{"compound": "TiAu2", "space_group": "Cmcm", "system": "(010) surface", "method": "ML-RPBE", "energy of carbon adsorption with the revised Perdew–Burke–Ernzerhof (RPBE) functional [eV]": 2.89}
{"compound": "ZrO", "space_group": "Pnma", "system": "(101) surface", "method": "an ML model of the study of adsorption in HSE06 (starting from r²SCAN's structures)", "E_ad of H using HSE06 [eV]": -1.04}
{"compound": "Al2Ga2Te3S3", "space_group": "P63/m", "system": "(10-12) surface", "method": "an ML model of the study of adsorption in HSE06 (starting from r²SCAN's structures)", "OH adsorption energy (HSE06) [eV]": -0.10}
{"compound": "WGaCu", "space_group": "P-6m2", "system": "(11-20) surface", "method": "ML-r²SCAN", "OH adsorption energy using the regularized-restored SCAN (r²SCAN) functional [eV]": -1.11}